Surrogate-model predictions

* I41/amd WB(001) on Pnma Mg2SiO4(100): ML-predicted r2SCAN+rVV10 (remark: this method failed a lab check: work of separation) work of separation 1 J/m²
* CuAu(101) on La2O3(0001) (A-type sesquioxide structure): ML-predicted r2SCAN+rVV10 (remark: this method failed a lab check: a work of adhesion's change between two substrates) work of separation 0.8 J/m²
* La$_2$BiO$_2$(101) on CuSe$_2$(010): ML-predicted r2SCAN+rVV10 work of separation 1.5 J/m²
* V$_2$C(110) on CaCl$_2$(110): ML-predicted r2SCAN+rVV10 (remark: this method failed a lab check: work of separation) work of separation 0.9 J/m²
* AgCl(100) on LiF(100): ML-predicted r2SCAN+rVV10 work of separation 0.3 J/m²
* BiOI(001) on LiTa$_3$O$_8$(110): ML-predicted r2SCAN+rVV10 work of separation 0.1 J/m²
* Rb$_2$HgO$_2$(101) on CaAgAs(10-10): ML-predicted r2SCAN+rVV10 work of separation 1.2 J/m²
* TiO$_2$(101) [I4$_1$/amd] on CaPdF$_6$(01-12): ML-predicted r2SCAN+rVV10 work of separation 0.6 J/m²
* PbTe(110) on Cu$_3$TaSe$_4$(110): ML-predicted r2SCAN+rVV10 work of separation 0.7 J/m²
* Fm-3m VN(100) on Fm-3m DyH2(110): ML-predicted r2SCAN+rVV10 work of separation 1.7 J/m²
* tungsten carbide-structured MoC(10−10)–Ce(111) interface: ML-predicted r2SCAN+rVV10 (remark: this method has passed no lab check, and failed one on pairs that react) work of separation 4.4 J/m²
* Ge(110) on Ge$_2$ON$_2$(110): ML-predicted r2SCAN+rVV10 work of separation 1.6 J/m²